* Li3Ga5As6 [R3m], (01-18) surface: ML-r2SCAN meta-GGA ionization energy 4.6 eV
* Ga2ZrO5 [P4/mmm], (201) surface: ML-r²SCAN+rVV10 ionization energy 7.0 eV
* (130) CsCuThTe₃ surface [Cmcm]: ML-r²SCAN+rVV10 ionization energy 4.4 eV
* (112̄0) Sr₃CaIrO₆ surface [R3̄c]: ML-r2SCAN meta-GGA ionization energy 2.3 eV
* (100) BaSrMnWO₆ surface [F4̄3m]: ML-r²SCAN+U+rVV10 ionization energy 3.2 eV
* (131̄) PrAuTi₂O₆ surface [P1̄]: ML-r2SCAN meta-GGA (remark: 4f levels left out) ionization energy 5.9 eV
* Na₂S₂O₃ (anhydrous sodium thiosulfate) [P2₁/c], (110) surface plane: ML-r²SCAN+rVV10 ionization energy 5.5 eV
* Rb2Tl5Ag3Mg2Hg2S14 [C2/m], (711) surface: ML-r2SCAN meta-GGA ionization energy 5.0 eV
* (310) MnSnO₄ surface [I4₁md]: ML-r2SCAN meta-GGA ionization energy 7.2 eV
* (010) YGeO₃ surface [Cc]: ML-r2SCAN meta-GGA ionization energy 5.6 eV
* (110) In₂SiSe surface [I4̄2d]: ML-r2SCAN meta-GGA ionization energy 5.1 eV
* Mn₃O₄ (manganomanganic oxide) [Fd3̄m], (100) surface plane: ML-r2SCAN meta-GGA ionization energy 4.6 eV
* (100) Cu₃FeO₃ surface [Pca2₁]: ML-r²SCAN+U+rVV10 ionization energy 5.2 eV
* (0001) SrHfTeO₆ surface [P312]: ML-r2SCAN meta-GGA ionization energy 5.2 eV
* (010) Ge₂SnFeN₄ surface [Pmn2₁]: ML-r2SCAN meta-GGA ionization energy 4.3 eV
* (001) BaCaSi₄O₁₀ surface [P4/ncc]: ML-r2SCAN meta-GGA ionization energy 4.6 eV
* (102) IrB₂₆N₂₇ surface [Cm]: ML-r2SCAN meta-GGA ionization energy 5.0 eV
* (110) Al₄Si₃O₁₂ surface [I4̄3d]: ML-r²SCAN+rVV10 ionization energy 7.7 eV
* (100) Sn₃As₄ surface [P4̄3m]: ML-r2SCAN meta-GGA ionization energy 5.1 eV
* Ga4Sb3As [I-42m], (102) surface: ML-r2SCAN meta-GGA ionization energy 4.8 eV
* (101̄4) LiSmSe₂ surface [R3̄m]: ML-r²SCAN+rVV10 (remark: 4f levels left out) ionization energy 5.2 eV
* (311) Ga(NH₃)F₃ surface [Aem2]: ML-r2SCAN meta-GGA ionization energy 8.5 eV
* HgTe [F-43m], (311) surface: ML-r²SCAN+rVV10 ionization energy 5.1 eV
* (0001) Al₂InGa₉C₉ surface [P3m1]: ML-r2SCAN meta-GGA ionization energy 3.9 eV